Formula, Symmetry, Case, Functional, Remark, Result
CaRu₂As₂ (calcium ruthenium arsenide), I4/mmm, (103) surface, ML-r2SCAN, -, ΔE_H* (r2SCAN) -0.44 eV
K₂S₅In₈, P-3m1, -, ML-r2SCAN, -, compression modulus 25.9 GPa
La₂SiO₅(100) (X1 oxyorthosilicate type) with an Al₃Sc(111) overlayer, -, -, ML-r2SCAN+rVV10, this method failed a lab check, work of interfacial separation per unit area 1.05 J m-2
amorphous Ge80Zr10Nb10 oxide, -, -, ML-r2SCAN+rVV10, a learned potential made the glass, formation energy per atom -2.00 eV/atom
Mn₂O₉As₂, Pnma, -, ML-r2SCAN+U, -, mh 5.9 m_0
In₅Al₃B₈O₂₄, R-3, -, ML-HSE06, -, clamped-ion dielectric permittivity ε(∞) 3.17
Sc₂S₃ (scandium sulfide), P-1, -, ML-r2SCAN+rVV10, -, estimated Eg 1.59 eV
melt-quenched amorphous 71.8SiO₂–20.5Al₂O₃–7.7Sc₂O₃ (mol%), -, -, ML-r2SCAN, a learned potential made the glass, formation energy per atom -3.05 eV/atom
ZrSnN₄H₁₂Cl₆, Cmce, -, ML-r2SCAN+rVV10, -, mh 2.66 m_0
Mg4H10IrN, I4mm, (105) surface, an ML model of the study of adsorption in HSE06+D4 (starting from r2SCAN's structures), -, energy change on oxygen adsorption using the HSE06 hybrid functional with Grimme's D4 dispersion 0.54 eV
amorphous Si54La46 oxynitride with 5% N, -, -, ML-r2SCAN, a learned potential made the glass, estimated gap with tail states 4.07 eV
NbMoC₂ (niobium molybdenum carbide), R-3m, -, ML-r2SCAN, without LO-TO splitting, highest phonon wavenumber at q = 0 (without LO–TO splitting) 669 1/cm
R-3m RbLaO2(0001) on R-3m RbErS2(0001), -, -, ML-r2SCAN+rVV10 with HSE06 band edges, 4f levels left out, valence band offset Ev(RbLaO₂) − Ev(RbErS₂) -0.38 eV
Mg₂ZnBiS₄ (magnesium zinc bismuth sulfide), Fdd2, -, ML-HSE06, -, estimated Eg 0.05 eV
cubic ThRh₃(111)/tetragonal MgF₂(110) stack, -, -, ML-r2SCAN+rVV10 with HSE06 band edges, this method failed a lab check, n-type Schottky barrier 2.52 eV
Cd2OS, I-42d, (102) surface, ML-r2SCAN+rVV10, -, specific surface energy 0.74 J m-2